compound  symmetry  system  method  remark  result
Ba2Ga3Ge  Pmm2  -  ML-r2SCAN+rVV10  -  estimated band gap 0.00 eV
stack of two As2SO6 monolayers  -  -  ML-r2SCAN+rVV10  this method failed a lab check  energy per unit area required to separate the layers 0.315 J m⁻²
amorphous N53Ta39Nb8 oxide  -  -  ML-r2SCAN+rVV10  a learned potential made the glass  Young's modulus 64 GPa
AgPdCrO4  P4122  -  ML-hybrid DFT (HSE06)  -  estimated band gap 1.76 eV
Ca3LaSe4  I4/mmm  -  ML-r2SCAN+rVV10  -  formation energy per atom -2.28 eV per atom
Pd  P63/mmc  dilute Cu impurity  ML-DFT (r2SCAN)  -  enthalpy of solution from the pure element -0.16 eV
DyHg7  I4/mmm  -  ML-DFT (r2SCAN)  -  formation energy per atom -0.20 eV per atom
Mg3Pd2In  Fd-3m  -  ML-DFT (r2SCAN)  -  Drude plasma frequency 4.62 eV
RhO2 on ZnO(10-10)  -  -  ML-r2SCAN with HSE06 band edges  this method failed a lab check  Schottky barrier to the conduction band 1.15 eV
a-Ga–Sb–Te–Se (13 at.% Ga, 10 at.% Sb, 44 at.% Te and 33 at.% Se)  -  -  an ML model of a learned potential  -  mass density ρm 5.33 g/cm³
Nb3Au2 on top of ZnO(0001)  -  -  ML-DFT (r2SCAN)  -  γ_int -0.88 J m⁻²
a-Al2O3 with a crystalline Zr3V overlayer, with 7 O/nm² at the interface  -  -  ML-DFT (r2SCAN)  a learned potential made the glass; this method failed a lab check  effective work function (EWF) 3.41 eV
CoI2O9  P-3c1  -  ML-r2SCAN+U  -  effective mass of electrons 1.12 m₀
Pd2Cu10PtAu11  P-4m2  -  ML-DFT (r2SCAN)  -  rigidity modulus 37.2 GPa
Fe3Pd2Ni  P4/mmm  -  ML-DFT (r2SCAN)  -  rigidity modulus 70 GPa
Zr6NbAl5  R3m  (Zr_Al + Al_Zr) defect complex, charge: 0  ML-DFT (r2SCAN)  -  defect formation energy E_form of a closely spaced antisite pair 1.20 eV
ordered Hf0.5Zr0.5TaSn  I4mm  -  ML-DFT (r2SCAN)  -  rigidity modulus 44.3 GPa
V3Ir on β-Ga2O3(100)  -  -  ML-r2SCAN with HSE06 band edges  this method failed a lab check  Schottky barrier to the conduction band 0.27 eV
MgGaF6  R-3  -  ML-DFT (r2SCAN)  -  formation energy per atom -2.85 eV per atom
Na2LiPSe4  I-4  -  ML-r2SCAN+rVV10  -  estimated band gap 2.00 eV
HfAs8  P63/m  Si on As's site, in the growth that favours it most  ML-r2SCAN with HSE06 band edges  further charges may be stable  midgap formation energy 0.80 eV
Rh2UAl  Cmcm  -  ML-DFT (r2SCAN)  -  formation energy per atom -0.82 eV per atom
SrPbHfO5  P-1  -  ML-DFT (r2SCAN)  -  estimated band gap 2.19 eV
MgCO3(10−14) (calcite structure)/Mg(0001) interface  -  -  ML-r2SCAN+rVV10  this method failed a lab check  reversible work per unit area to separate the interface into two free surfaces 0.38 J m⁻²